Machine-learning estimates, not calculations

Compound	Symmetry	System	Functional	Remark	Result
baddeleyite-type HfO$_2$	-	hydrogen-beryllium pair (H$_\text{i}$–Be$_\text{Hf}$)	surrogate HSE06	shallow levels aren't counted	E$_c$ − ε(+/-) 4.57 eV
La2O3	P-3m1	Pd migration by the interstitial mechanism, hexagonal, charge +2	surrogate r2SCAN	-	migration barrier 1.49 eV
alpha-quartz SiO2	P3221	Te on O's site next to interstitial O	ML-predicted HSE06	shallow levels aren't counted	ε(+/0) − E$_v$ 2.45 eV
c-Si	-	vanadium interstitial defect complexed with substitutional indium	surrogate HSE06	shallow levels aren't counted	ε(+/0) − E$_v$ 0.85 eV
alpha-Al2O3	R-3c	Be on Al's site next to interstitial Be	ML-predicted HSE06	shallow levels aren't counted	ε(+/-) − E$_v$ 6.56 eV
4H-SiC	P63mc	Be on Si's site next to La on C's site	surrogate HSE06	-	pair binding energy (Fermi level at the conduction band minimum, isolated defects minus complex) 0.55 eV
monoclinic ZrO$_2$	-	indium-barium pair (In$_\text{Zr}$–Ba$_\text{Zr}$)	surrogate HSE06	shallow levels aren't counted	ε(-/3-) − E$_v$ 2.05 eV
bixbyite Sc$_2$O$_3$	#206	iron hopping between interstitial positions, q = +2	estimated HSE06	-	migration barrier 1.53 eV
diamond-cubic Ge	-	boron-silver pair (B$_\text{Ge}$–Ag$_\text{Ge}$)	ML-estimated HSE06	shallow levels aren't counted	ε(-/2-) − E$_v$ 0.44 eV
2H-WSe2	P63/mmc	Hf on W's site next to Zn on W's site	ML-HSE06	shallow levels aren't counted	E$_c$ − ε(-/2-) 0.75 eV
wurtzite AlN	P63mc	Br on N's site next to S on N's site	surrogate HSE06	-	pair binding energy ((Br$_\text{N}$-S$_\text{N}$)$^{•••}$ formed from Br$_\text{N}^{••}$ + S$_\text{N}^{•}$, isolated defects minus complex) -0.89 eV
zinc blende GaAs	-	lithium-germanium pair (Li$_\text{i}$–Ge$_\text{Ga}$)	ML-predicted HSE06	shallow levels aren't counted	ε(2+/0) − E$_v$ 1.21 eV
wurtzite GaN	#186	silicon hopping between interstitial positions, q = 0	surrogate r2SCAN	-	migration barrier 1.12 eV
zinc blende GaP	#216	sodium-nitrogen pair (Na$_\text{i}$–N$_\text{P}$)	surrogate HSE06	shallow levels aren't counted	ε(+/-) − E$_v$ 2.11 eV
In2O3	Ia-3	Te migration by the vacancy mechanism, bixbyite, on O's site, paired with a vacancy of O, charge 0	ML-r2SCAN	-	migration barrier 3.25 eV
rutile GeO2	P42/mnm	Fe on Ge's site next to P on Ge's site	estimated HSE06	-	pair binding energy ((Fe$_\text{Ge}$-P$_\text{Ge}$)$^{×}$ formed from Fe$_\text{Ge}$′ + P$_\text{Ge}^{•}$, isolated defects minus complex) 0.69 eV